- monoclinic CaFeO2Br (C2/m): ML-r²SCAN+U and HSE06 static dielectric constant 10.3
- tetragonal silver gallium telluride (I-42d): ML-r²SCAN static dielectric constant 12.3